Output of a DFT surrogate for possibly hypothetical materials

ML-r2SCAN+rVV10 run on Fm-3m Au(110) on C2/c SrGeO3(11-1) finished: d_min (film–substrate) = 2.18 Å
ML-r2SCAN+rVV10 run on CrSi₂(10-10)/Nb(110) finished: d_min (film–substrate) = 2.47 Å
ML-r2SCAN+rVV10 run on F-43m GaP(110) on P42/mnm MgH2(110) finished: d_min (film–substrate) = 1.70 Å
ML-r2SCAN+rVV10 run on P-4m2 Si3Ge(112) [diamond structure (110)] on R-3m Ca2PI(0001) finished: d_min (film–substrate) = 2.69 Å
ML-r2SCAN+rVV10 run on Fm-3m LiF(100) on Pm-3m PrCd(100) finished: d_min (film–substrate) = 2.58 Å
ML-r2SCAN+rVV10 run on Si(110)/AlGa₃N₄(010) [wurtzite (11-20)] finished: d_min (film–substrate) = 1.77 Å
ML-r2SCAN+rVV10 run on hexagonal Co(10-10)/Si₂ON₂(110) (Cmc2₁) finished: d_min (film–substrate) = 1.96 Å
ML-r2SCAN+rVV10 run on Tb₂O₂Te(103)/Cu₃TaTe₄(110) finished: d_min (film–substrate) = 1.97 Å